Predictions of a model fitted to DFT for materials that may not exist:

Formula	Space group	Case	Theory	Result
KLuMg<sub>6</sub>S<sub>8</sub>	No. 225	temperature: 300	ML-r2SCAN+rVV10	direction-averaged phonon thermal conductivity of the isotopically pure crystal at 300 K from the Boltzmann transport equation with r2SCAN 3.19 W m-1 K-1
GaGe<sub>6</sub>As	No. 121	300 K	ML-r2SCAN+rVV10	lattice thermal conductivity without isotope scattering 38 W m-1 K-1